A fitted model's guesses (not calculations)

We ran ML-r²SCAN on tetragonal SrNd₂Ni₂ThO₈(001) (P4/mmm, tetragonal) and found that its E_surf is 1.1 J m⁻².

We ran ML-r²SCAN on a neutral Ir vacancy in ErIrBe4 (F-43m) (Ir-rich) and found that its energy of formation is 4.2 eV.